Compound & Theory & Remark & Density [g/cm³] \\
\hline
non-crystalline Ag$_{5}$Sb$_{23}$Te$_{20}$Se$_{52}$ (at.%) & ML-r2SCAN+rVV10 & a learned potential made the glass & 5.5 \\
amorphous Zn43Sn31Al21Ga5 oxide & ML-r2SCAN+rVV10 & a learned potential made the glass & 5.5 \\
non-crystalline HfO$_{2}$–ZrO$_{2}$–Bi$_{2}$O$_{3}$ (69.8 mol% HfO$_{2}$, 26 mol% ZrO$_{2}$, 4.2 mol% Bi$_{2}$O$_{3}$) & ML-r2SCAN+rVV10 & a learned potential made the glass & 8.5 \\
non-crystalline SiO$_{2}$–B$_{2}$O$_{3}$–Al$_{2}$O$_{3}$ (69.3 mol% SiO$_{2}$, 16.3 mol% B$_{2}$O$_{3}$, 14.4 mol% Al$_{2}$O$_{3}$) & ML-r2SCAN+rVV10 & a learned potential made the glass & 2.2 \\